cubic LaZn(110) on top of cubic LiZn(110) / ML-r²SCAN+rVV10 (remark: this method failed a lab check) / interfacial work of separation 1.92 J/m²
InSbO4 [Cmmm] / ML-r²SCAN+rVV10 / ΔE_f -1.76 eV atom⁻¹
KAl4In4(0001) surface [P31m] / ML-RPBE / *CO adsorption energy ΔE from RPBE -0.24 eV
MgGaAl2ZrN5 [P-1] / ML-DFT-r2SCAN (remark: without LO-TO splitting) / top zone-centre optical mode 789 1/cm